Read every value below as a machine-learned estimate of what the stated method would give, not as a calculation or measurement. Some random noise has been added.

According to ML-estimated r2SCAN, the segregation energy (dopant energy at the best interface site minus that inside the semiconductor) for C occupying one Ge site at the junction of Y (hcp) and Ge(111) (remark: an idealized interface) equals -1.1 eV.
At the ML-estimated r2SCAN level, the segregation energy (minimum dopant energy over interface sites minus its energy within the semiconductor) for O at an interstitial site located at the Ge(001)/Bi boundary (remark: an idealized interface) is about 0.0 eV.
Our ML-estimated r2SCAN estimate of the dopant segregation energy (best interface site relative to the semiconductor interior, negative if the interface is preferred) for one Ag atom in an interstitial position sitting between the VGe2 film and the Si(111) surface (remark: an idealized interface) is -1.96 eV.
In the ML-estimated r2SCAN description of one Sn atom in place of a host Si atom in the interfacial region of YGa2/Si(001) (remark: an idealized interface), the dopant segregation energy is -0.9 eV.
We report the ML-estimated r2SCAN interface segregation energy for the N_Si substitutional defect at the boundary between Si(111) and a film of YSb (rock salt) (remark: an idealized interface) as about -2.88 eV.
Using ML-estimated r2SCAN, we find that the segregation energy (final minus initial energy as the dopant leaves the semiconductor interior for the best interface site) for the Bi/Si(001) interface with the Ge-on-Si substitution (remark: an idealized interface) is 0.1 eV.
ML-estimated r2SCAN predicts the segregation energy (negative when the best interface site is more stable than a site inside the semiconductor) for an interface between ScSi and Ge(110) containing the Si-on-Ge substitution (remark: an idealized interface) to be 0.03 eV.
The ML-estimated r2SCAN value of the segregation energy (energy change on moving the dopant from inside the semiconductor to its most stable interface site) for P on a host lattice site at the interface that Si(001) forms with Hf2Pd (remark: an idealized interface) is -1.05 eV.
The ML-estimated r2SCAN prediction for the segregation energy per dopant atom of Zr2Cu on Si(001) with one B atom in an interstitial position at the interface (remark: an idealized interface) is -4.6 eV.
The ML-estimated r2SCAN data give the dopant segregation energy (best interface site relative to the semiconductor interior, negative if the interface is preferred) for S on a host lattice site at the buried interface of NbAu2 (relaxed from COD 1510446)-covered Si(111) (remark: an idealized interface) as -1.7 eV.
At the ML-estimated r2SCAN level, the segregation energy per dopant atom for an interface between HfRh3 and Si(110) containing one C atom in an interstitial position (remark: an idealized interface) is -1.8 eV.
Evaluating the segregation energy (dopant energy at the best interface site minus that inside the semiconductor) for As occupying one Si site at the boundary between Si(110) and a film of MoNi3 (remark: an idealized interface) with ML-estimated r2SCAN gives -0.10 eV.
The ML-estimated r2SCAN data give the segregation energy (final minus initial energy as the dopant leaves the semiconductor interior for the best interface site) for the Pb/Ge(001) heterointerface hosting substitutional Te on the Ge site (remark: an idealized interface) as about -2.88 eV.
